Surrogate-model predictions

When the ZrTe (101̄0)/PbSe (110) interface is calculated with ML-predicted r2SCAN+rVV10 (remark: this method failed a lab check: work of separation), the ideal work of separation is 0.42 J m-2. We ran ML-predicted r2SCAN+rVV10 on P-3m1 PdTe2(0001) on F-43m CdS(111)A (remark: this method failed a lab check: work of separation) and found that its ideal work of separation is 0.43 J m-2. We ran ML-predicted r2SCAN+rVV10 on the HfN (100)/ZnSiN₂ (010) interface (remark: this method failed a lab check: work of separation) and found that its ideal work of separation is 2.03 J m-2. When the PrOBr (001)/CuGaTe₂ (110) interface is calculated with ML-predicted r2SCAN+rVV10, the ideal work of separation is 0.22 J m-2. When the bcc W (110)/BaCu₂Se₂ (001) interface is calculated with ML-predicted r2SCAN+rVV10 (remark: this method failed a lab check: work of separation), the ideal work of separation is 2.91 J m-2. We ran ML-predicted r2SCAN+rVV10 on the Ba₃SnO (100)/cubic ZnS (110) interface (remark: this method failed a lab check: work of separation) and found that its ideal work of separation is 1.03 J m-2. When the Pd (110)/NbIr₃ (100) interface is calculated with ML-predicted r2SCAN+rVV10, the ideal work of separation is 4.72 J m-2. We ran ML-predicted r2SCAN+rVV10 on the Ta₂C (011̄1)/ThN (111) interface and found that its ideal work of separation is 3.01 J m-2.